compound, symmetry, system, theory, lattice thermal conductivity of a polycrystal with 100 nm grains [W/(m·K)]
Ba₄BiPO, "I4mm, #107", T/K = 300, ML-r2SCAN+rVV10, 0.65
Na₄V₅Zn₃O₁₆, "R3̄m, #166", T/K = 300, ML-r²SCAN, 1.75
MgNiSe₂, "Pmn2₁, #31", T/K = 300, ML-r²SCAN, 4.23
Cu2ZnBaTeSe3, Cm, at 300 K, ML-r2SCAN+rVV10, 0.94
ZnCeIrO₆, "P3̄1c, #163", T/K = 300, ML-r²SCAN, 2.43
germanium monoselenide (GeSe), "P6₃mc, #186", T/K = 300, ML-r2SCAN+rVV10, 3.66
Ti₂ZrNi₄Sb₄, "Pna2₁, #33", T/K = 300, ML-r²SCAN, 3.66
Bi₆TiV₂O₁₆, "I4̄, #82", T/K = 300, ML-r²SCAN, 0.81
Sb₂OSe₂, "P1, #1", T/K = 300, ML-r2SCAN+rVV10, 0.93
Ba₃TaSn₄S₁₆, "P1, #1", T/K = 300, ML-r2SCAN+rVV10, 0.72
YGa7Sb8, R32, at 300 K, ML-r2SCAN+rVV10, 2.79
Zn4GaFeCl8, C2/m, at 300 K, ML-r2SCAN+U, 0.64
Tl2SnAs2S6, P-3, at 300 K, ML-r2SCAN+rVV10, 0.59
Ca₃MnTi₂O₉, "P6₃mc, #186", T/K = 300, ML-r2SCAN+U, 2.76
MgZn2WN4, I-4m2, at 300 K, ML-r²SCAN, 13.5
ZnCN2, P63/mmc, at 300 K, ML-r²SCAN, 3.80